# Approximate values from a learned model for possibly hypothetical materials (not first-principles results)

Calculations on GdCu2In (Fm-3m) with ML-r2SCAN yield an unscreened plasma frequency of 4.55 eV. With ML-r2SCAN, we obtain for Cu3Ta5 (Cmmm) an unscreened plasma frequency of 4.40 eV. With ML-r2SCAN, we obtain for Al8Fe4Nd (I4/mmm) an unscreened plasma frequency of 3.66 eV. With ML-r2SCAN, we obtain for Mg3Ni3P3IrPt5 (I4_1md) a r2SCAN plasma frequency of 3.42 eV. Calculations on Al2Ni6Gd3 (Im-3m) with ML-r2SCAN yield an unscreened plasma frequency of 2.17 eV. With ML-r2SCAN, we obtain for Cu5SrSi2 (Immm) an unscreened plasma frequency of 5.45 eV. Calculations on MoMn2As (P-4m2) with ML-r2SCAN yield an unscreened plasma frequency of 3.15 eV. With ML-r2SCAN, we obtain for Zn5Nb (P4/mmm) an unscreened plasma frequency of 5.53 eV. Calculations on Y4SiO2S (P2/m) with ML-r2SCAN yield an unscreened plasma frequency of 3.38 eV. With ML-r2SCAN, we obtain for Ti2Pd5MgGe2 (Cm) an unscreened plasma frequency of 2.41 eV. With ML-r2SCAN, we obtain for InMn3O (P6_3/mmc) an unscreened plasma frequency of 2.61 eV. Calculations on Bi2CuNi (P-3m1) with ML-r2SCAN yield an unscreened plasma frequency of 6.18 eV. Calculations on Sr2CuRh4Sb3 (R3m) with ML-r2SCAN yield an unscreened plasma frequency of 3.42 eV. Calculations on Y21Ga7Te9S3 (P21/m) with ML-r2SCAN+rVV10 yield an unscreened plasma frequency of 1.64 eV. Calculations on NiCeAs2 (Cmcm) with ML-r2SCAN yield an unscreened plasma frequency of 2.88 eV. Calculations on lanthanum dihydride (Fm-3m) with ML-r2SCAN yield an unscreened plasma frequency of 4.08 eV.